Crystal; Theory; Remark; φBn [eV]
tetragonal CuBSe₂ (110) contacted by bcc Mo (110); ML-r²SCAN+rVV10 with HSE06 band edges; this method failed a lab check; 1.26
orthorhombic InVO₄ (001) contacted by hexagonal NiSb (101̄0); ML-r²SCAN+rVV10 with HSE06 band edges; this method failed a lab check; 1.75